crystal & space group & functional & result \\
\hline
SeTaV$_{2}$O$_{8}$ & Cmmm, No. 65 & ML-r2SCAN+U & elastic stiffness constant C$_{13}$ 142 GPa \\
Ca4PmAg5Rh2Au2 & Pc & ML-r2SCAN & minimum unscreened plasma energy over polarizations 3.0 eV \\
Cu2SiN3 & P212121 & ML-r2SCAN & theoretical density 5.4 g/cm³ \\
Sr2MnGeIr2S8 & Cm & ML-r2SCAN+rVV10 shifted to the HSE06 gap & optical absorption coefficient for vertical transitions at a wavelength of 589 nm 5 per μm \\